Machine-learning estimates, not calculations

Q: What does ML-HSE06 give for substitutional Sn on the Al site with substitutional Nb on the Al site as its nearest neighbour in theta-Al2O3 (remark: shallow levels aren't counted)?
A: The transition level above valence band (-1/-2) is 6.51 eV.

Task: estimate the ML-HSE06 result for W on the Hf site beside Mo in place of one Hf atom in monoclinic HfO2.
Answer: stabilization energy of the pair in Mo_Hf(+1) + W_Hf(+1) → Mo_Hf–W_Hf(+2) -0.01 eV

Q: What does surrogate HSE06 give for the nearest-neighbour configuration of Zr at a site normally held by Ti and O on the Ti sublattice in rutile TiO2 (remark: shallow levels aren't counted)?
A: The -2/-3 level relative to the VBM is 3.2 eV.

Task: estimate the estimated HSE06 result for W on Ga's site next to interstitial H in zinc-blende GaAs (F-43m).
Answer: energy gain upon W_Ga(+1) + H_i(-1) → W_Ga–H_i(0) 1.16 eV